# Neural-network predictions for possibly hypothetical materials (not first-principles results)

Calculations on a Cu₃VSe₄(100) (P4̄3m)/CdS(100) (F4̄3m) junction with ML-r²SCAN+rVV10 with HSE06 band edges yield an Ev(Cu₃VSe₄) - Ev(CdS) of 0.39 eV.